Calculated results with some random noise added

Q: What does approximate HSE06 give for a single O vacancy paired with a vacancy left by a missing O atom at nearest-neighbour distance in A-La2O3?
A: The transition level above valence band (+1/0) is 4.99 eV.

Q: What does approximate HSE06 give for C on N's site next to a vacancy of N in h-BN in P63/mmc (remark: C_N–v_N(0) has rearranged away from the named sites; C_N–v_N(-1) has rearranged away from the named sites)?
A: The energy of the 0/-1 transition above the valence band top is 4.66 eV.

Task: estimate the approximate HSE06 result for a nearest-neighbor pair of a H_i interstitial and O on the F site in fluorite CaF2.
Answer: transition level above valence band (+1/0) 2.17 eV

Task: estimate the approximate HSE06 result for N on O's site in monoclinic Ga2O3.
Answer: position of the +1/0 level above the VBM 1.98 eV

Q: What does approximate HSE06 give for the nearest-neighbour configuration of substitutional F on the O site and Y occupying one Hf site in hafnon, HfSiO4 (remark: the host may rearrange around F_O–Y_Hf(-2))?
A: The 0/-2 charge-state transition energy above the VBM is 5.59 eV.

Q: What does approximate HSE06 give for Be on C's site in diamond?
A: The ε(+1/0) above the valence band maximum is 0.05 eV.

Task: estimate the approximate HSE06 result for an empty N lattice site adjacent to the Al-on-Si substitution in β-Si3N4 (remark: at or just beyond a band edge in HSE06).
Answer: -2/-3 level relative to the VBM 5.69 eV

Q: What does approximate HSE06 give for Ca on La's site in rhombohedral LaAlO3 in R-3c?
A: The ε(+1/0) referenced to the valence band edge is 0.16 eV.

Q: What does approximate HSE06 give for the N_O substitutional defect next to a single Al atom replacing Ge in α-quartz GeO2?
A: The transition level above valence band (0/-1) is 3.27 eV.

Task: estimate the approximate HSE06 result for a complex of C on the O site and Hf on the Si site in α-quartz SiO2 (remark: C_O–Hf_Si(-1) has rearranged away from the named sites; C_O–Hf_Si(-2) has rearranged away from the named sites).
Answer: transition level above valence band (-1/-2) 5.04 eV

Q: What does approximate HSE06 give for substitutional In on the Ga site directly beside B substituting for Ga in hexagonal GaN?
A: The +1/0 level relative to the VBM is 0.33 eV.

Task: estimate the approximate HSE06 result for the C_O-H_i pair in α-Al2O3.
Answer: +1/0 level, VBM-referenced 2.54 eV

Q: What does approximate HSE06 give for a Li_Be substitution in wurtzite BeO?
A: The thermodynamic 0/-1 level above the valence band is 1.04 eV.

Task: estimate the approximate HSE06 result for Sc on Hf's site next to Zr on Hf's site in monoclinic HfO2.
Answer: 0/-1 level relative to the VBM 0.48 eV

Q: What does approximate HSE06 give for the nearest-neighbour configuration of one P atom in place of a host Si atom and an interstitial Si atom in diamond cubic Si in Fd-3m (remark: the host may rearrange around P_Si–Si_i(+3); P_Si–Si_i(+1) has rearranged away from the named sites; at or just beyond a band edge in HSE06)?
A: The +3/+1 thermodynamic level (from VBM) is -0.25 eV.

Q: What does approximate HSE06 give for the N_O-N_O complex in bixbyite Sc2O3?
A: The ε(+3/+2) above the valence band maximum is 1.34 eV.

Q: What does approximate HSE06 give for the C_Si-H_i pair in zinc-blende SiGe (an ordered alloy) (remark: C_Si–H_i(+1) can rearrange into a lower defect; C_Si–H_i can rearrange into a lower defect)?
A: The +1/0 thermodynamic level (from VBM) is 0.36 eV.

Task: estimate the approximate HSE06 result for Ga substituting for Ge paired with substitutional In on the Ge sublattice in diamond-cubic Ge in Fd-3m.
Answer: transition level above valence band (0/-1) 0.56 eV

Task: estimate the approximate HSE06 result for Si on C's site next to interstitial N in 4H-SiC (remark: Si_C–N_i can rearrange into a lower defect).
Answer: position of the +1/-1 level above the VBM 2.51 eV

Q: What does approximate HSE06 give for the Si_Zn-V_O pair in wurtzite ZnO (remark: Si_Zn–v_O(+4) may not be converged)?
A: The ε(+4/+2) − E_V is 1.43 eV.